These calculated values have been blurred a little, so none is exact

## hexagonal boron nitride, Mg–H complex (Mg_B–Hᵢ)
approximate HSE06 results
transition level ε(+1/0) measured from the VBM: 0.34 eV

## sapphire (alumina), C–Ge complex (C_O–Ge_Al)
approximate HSE06 results
remark: C_O–Ge_Al(-3) has rearranged away from the named sites
transition level ε(−1/−3) measured from the VBM: 7.09 eV

## monoclinic hafnium oxide, Ba substituting for Hf
approximate HSE06 results
remark: the host may rearrange around Ba_Hf(+1); a lower state of Ba_Hf(+1) may be missing; the host may rearrange around Ba_Hf(0)
transition level ε(+1/0) measured from the VBM: 0.63 eV

## alpha-quartz SiO2 (P3221), Sn on Si's site next to interstitial Na
approximate HSE06 results
remark: the host may rearrange around Sn_Si–Na_i(-1)
transition level ε(0/−1) measured from the VBM: 4.9 eV

## wurtzite aluminum nitride, S–N complex (S_N–Nᵢ)
approximate HSE06 results
transition level ε(+1/0) measured from the VBM: 1.09 eV

## zinc-blende ZnSe (F-43m), vacancy–H complex (Va_Se–Hᵢ)
approximate HSE06 results
remark: at or just beyond a band edge in HSE06
transition level ε(+3/+1) measured from the VBM: 0.1 eV

## magnesium oxide (Fm-3m), Ti–vacancy complex (Ti_Mg–Va_Mg)
approximate HSE06 results
transition level ε(0/−1) measured from the VBM: 4.11 eV

## carbon (Fd-3m), O–O complex (O_C–O_C)
approximate HSE06 results
transition level ε(+1/0) measured from the VBM: 2.04 eV